| compound | symmetry | method | predicted band gap [eV] |
|---|---|---|---|
| Y₅Sc₄Mg | P4/mmm | ML-r2SCAN meta-GGA | 0.00 |